Neural-network predictions for possibly hypothetical materials

CdP2O6 (P-31m) by ML-r²SCAN → κL (avg., isotopically pure, 300 K, r2SCAN-BTE) 14.7 W/(m K)